Machine-learning estimates, not calculations

wurtzite GaN, Si_N substitutional defect paired with one F atom in place of a host N atom at nearest-neighbour distance / ML-HSE06 / complex binding energy, F_N(+2) + Si_N(+1) → F_N–Si_N(+3): -0.43 eV
diamond cubic Si, B on Si's site next to interstitial Cl / estimated HSE06 / binding energy evaluated at the conduction band's bottom: 0.7 eV
2H-AlN, B occupying one Al site as a nearest neighbour of an interstitial O atom / ML-HSE06 / binding energy for B_Al(0) + O_i(-2) → B_Al–O_i(-2): 0.39 eV
cubic BAs, H at an interstitial site next to one C atom in an interstitial position / ML-HSE06 / pair binding energy for a Fermi level at the conduction band's bottom: 1.53 eV
wurtzite ZnO, complex of yttrium replacing a zinc atom and a Cl_i interstitial / ML-predicted HSE06 / neutral-state association energy: -0.36 eV
β-Si3N4, Na_Si-Si_N pair / ML-estimated HSE06 / binding energy of the 0 complex: 5.16 eV
molybdenite (MoS2) (P63/mmc), Nb substituting for Mo directly beside the S vacancy / ML-predicted HSE06 / binding energy (positive if they attract) (Nb_Mo(-1) + v_S(0) → Nb_Mo–v_S(-1)): 0.06 eV
4H-SiC, B_C substitution next to a Sc_C substitution / ML-estimated HSE06 / binding energy (positive if they attract) (B_C(-1) + Sc_C(0) → B_C–Sc_C(-1)): 0.51 eV
rutile SnO2, Se at a site normally held by O as a nearest neighbour of the F_O substitutional defect / surrogate HSE06 / E_B (neutral): 0.24 eV
h-BN (P63/mmc), nearest-neighbour configuration of one W atom in place of a host B atom and one Se atom in place of a host N atom / estimated HSE06 / complex binding energy, Se_N(+1) + W_B(+3) → Se_N–W_B(+4): -1.87 eV
monoclinic HfO2 (P21/c), Re at a site normally held by Hf with a single Ta atom replacing Hf as its nearest neighbour / ML-estimated HSE06 (remark: shallow levels aren't counted) / depth of the 0/-1 level below the CBM: 0.94 eV
LaAlO3 (R-3c), interstitial Zr diffusion, rhombohedral, charge +4 / ML-estimated HSE06 / migration energy: 2.84 eV
rock-salt MgO, Be_i defect with the In-on-Mg substitution as its nearest neighbour / estimated HSE06 / Fermi-level-dependent binding energy at the valence band's top: -0.99 eV
monoclinic ZrO2, nickel replacing a zirconium atom next to yttrium replacing a zirconium atom / surrogate HSE06 (remark: shallow levels aren't counted) / transition level below conduction band (0/-1): 4.18 eV
α-quartz SiO2 (P3221), interstitial C adjacent to Mg on the Si sublattice / ML-predicted HSE06 / pair binding energy (Mg_Si(-1) + C_i(+1) → Mg_Si–C_i(0)): 3.95 eV
wurtzite BeO, Ca occupying one Be site and K substituting for Be on neighbouring sites / ML-predicted HSE06 (remark: shallow levels aren't counted) / -1/-3 ionization level above the VBM: 9.36 eV
C (Fd-3m), P on C's site next to interstitial Na / ML-HSE06 (remark: shallow levels aren't counted) / +2/+1 level, VBM-referenced: 3.24 eV
2H-WS2, complex of C substituting for S and Se on the S site / ML-HSE06 (remark: shallow levels aren't counted) / (0/-1) level measured from the valence band maximum: 0.57 eV
zircon, ZrSiO4, As in place of one Zr atom paired with a Co_i interstitial / estimated HSE06 / fixed-charge binding energy for As_Zr(-3) + Co_i(0) → As_Zr–Co_i(-3): 1.96 eV
zinc-blende AlAs (F-43m), Ag substituting for Al paired with Te replacing an As atom / ML-estimated HSE06 / energy released by the reaction Ag_Al(0) + Te_As(+1) → Ag_Al–Te_As(+1): 0.35 eV
GaP, Co atom at an interstitial site, q = +1, zinc-blende / ML-estimated r2SCAN / energy barrier for diffusion (excluding formation): 0.65 eV
α-Al2O3, Li substituting for Al immediately neighbouring the Sn-on-Al substitution / ML-estimated HSE06 (remark: shallow levels aren't counted) / E_C − ε(0/-1): 7.04 eV
HfZrO4 (Pc), single Ca atom replacing Zr adjacent to interstitial N, an ordered alloy / ML-estimated HSE06 / neutral-state association energy: 3.35 eV
cubic In2O3, Na-on-In substitution next to Mg on the In sublattice / estimated HSE06 (remark: shallow levels aren't counted) / transition level above valence band (0/-1): 1.08 eV
Pt (Fm-3m), mobile interstitial He, fcc / ML-predicted r2SCAN / hopping barrier for long-range diffusion: 0.46 eV
hexagonal La2O3, complex of selenium at an oxygen site and a chromium atom at an interstitial site / surrogate HSE06 (remark: shallow levels aren't counted) / +2/+1 thermodynamic level (from VBM): 2.93 eV
litharge-type SnO, complex of Y at a site normally held by Sn and substitutional Cd on the Sn site at nearest-neighbour separation / ML-predicted HSE06 / binding energy (positive if they attract) (Fermi level at the conduction band's bottom): 0.56 eV
zinc-blende SiGe (F-43m), Ag on Si's site next to C on Si's site, an ordered alloy / ML-HSE06 (remark: shallow levels aren't counted) / position of the -1/-2 level above the VBM: 0.83 eV
rutile GeO2, 1NN complex of the S-on-O substitution with Sb substituting for Ge / ML-predicted HSE06 / energy gain upon S_O(+2) + Sb_Ge(+1) → S_O–Sb_Ge(+3): -0.72 eV
zinc-blende GaSb (F-43m), empty Sb lattice site adjacent to La substituting for Ga / ML-HSE06 / binding energy (positive if they attract) (La_Ga(0) + v_Sb(-1) → La_Ga–v_Sb(-1)): 1 eV
InP (F-43m), vacancy-mediated tungsten diffusion, zinc-blende, on In's site, paired with a vacancy of In, charge -2 / ML-estimated r2SCAN / rate-limiting migration barrier: 2.05 eV
zinc-blende CdTe, Te at an interstitial site in the first coordination shell of the Ni_Cd substitutional defect / estimated HSE06 / pair binding energy (Ni_Cd(0) + Te_i(+2) → Ni_Cd–Te_i(+2)): 0.23 eV